Machine-learning estimates, not calculations

zinc-blende CdTe in F-43m, Al on Cd's site next to Be on Cd's site by estimated HSE -> binding energy (positive if they attract) (between neutral defects) 0.04 eV